Machine-learning estimates for materials that may not exist (not calculations):

ML-r2SCAN run on monoclinic AgAl2GaZn (P21/m, monoclinic) finished: reflectance (550 nm) = 81.6 %
ML-r2SCAN run on Mn2In5Bi (Pbam) finished: reflectance (550 nm) = 69.5 %
ML-r2SCAN run on monoclinic Ba2SnZn2 (C2/m, monoclinic) finished: reflectance (550 nm) = 44.3 %
ML-r2SCAN run on tetragonal Au3Ga4La2Ni (P-4m2, tetragonal) finished: reflectance (550 nm) = 54.9 %
ML-r2SCAN run on monoclinic AgCu (P21/m, monoclinic) finished: reflectance (550 nm) = 78.2 %
ML-r2SCAN run on orthorhombic LaMg2Pd16Sb (Pbcn, orthorhombic) finished: reflectance (550 nm) = 56.5 %
ML-r2SCAN run on tetragonal Sc5Ta4Zr (P4/mmm, tetragonal) finished: reflectance (550 nm) = 50.4 %
ML-r2SCAN run on tetragonal HoIn6Re4Y3 (P4/mmm, tetragonal) finished: reflectance (550 nm) = 54.1 %
ML-r2SCAN run on orthorhombic IrRh5Sr6 (Cmmm, orthorhombic) finished: reflectance (550 nm) = 52.6 %
ML-r2SCAN run on tetragonal Ac2AsPt8 (P4/mmm, tetragonal) finished: reflectance (550 nm) = 55.5 %
ML-r2SCAN run on CaRu2 (Fd-3m) finished: reflectance (550 nm) = 71.7 %
ML-r2SCAN run on tetragonal CaNi2Si3 (I4/mmm, tetragonal) finished: reflectance (550 nm) = 48.0 %
ML-r2SCAN run on Zr6SiGe (P-6m2) finished: reflectance (550 nm) = 55.0 %
ML-r2SCAN run on orthorhombic Co6CsTb2Ti6 (Cmc21, orthorhombic) finished: reflectance (550 nm) = 52.5 %
ML-r2SCAN run on LaAuInGa (P-31m) finished: reflectance (550 nm) = 55.4 %
ML-r2SCAN run on monoclinic Co2CuO2S2 (Cm, monoclinic) finished: reflectance (550 nm) = 40.4 %
ML-r2SCAN run on tetragonal CaRh4V4Y (P4/mmm, tetragonal) finished: reflectance (550 nm) = 52.9 %
ML-r2SCAN run on Sc6IrAl5 (Cmmm) finished: reflectance (550 nm) = 56.7 %
ML-r2SCAN run on rhombohedral MnNSbSc (R3m, rhombohedral) finished: reflectance (550 nm) = 49.6 %
ML-r2SCAN run on orthorhombic CoCrNb (Imma, orthorhombic) finished: reflectance (550 nm) = 60.9 %
ML-r2SCAN run on trigonal Co3Gd6InSc3 (P31c, trigonal) finished: reflectance (550 nm) = 51.0 %
ML-r2SCAN run on hexagonal Au15Ge (P-6m2, hexagonal) finished: reflectance (550 nm) = 65.6 %
ML-r2SCAN run on orthorhombic CuMg2N (Cmcm, orthorhombic) finished: reflectance (550 nm) = 52.9 %
ML-r2SCAN run on NiPtZnAl (Imm2) finished: reflectance (550 nm) = 50.6 %
ML-r2SCAN run on orthorhombic AgCa4Pt3 (Pmm2, orthorhombic) finished: reflectance (550 nm) = 49.2 %
ML-r2SCAN+rVV10 run on Ba2AuSb2 (C2/m) finished: reflectance (550 nm) = 43.9 %
ML-r2SCAN run on monoclinic As3S2Sc6Zr (C2/m, monoclinic) finished: reflectance (550 nm) = 35.6 %
ML-r2SCAN run on orthorhombic HfInMn9Ru3Ta6 (Amm2, orthorhombic) finished: reflectance (550 nm) = 57.0 %
ML-r2SCAN run on rhombohedral Fe4Ho3Te4Y4 (R-3m, rhombohedral) finished: reflectance (550 nm) = 39.7 %
ML-r2SCAN run on rhombohedral CuGa3Ge3HfInSi2 (R3m, rhombohedral) finished: reflectance (550 nm) = 55.1 %
ML-r2SCAN run on cubic AgLa4Pd12 (Im-3m, cubic) finished: reflectance (550 nm) = 48.2 %
ML-r2SCAN run on Sr15Mg10Si12Pt8 (I4) finished: reflectance (550 nm) = 45.7 %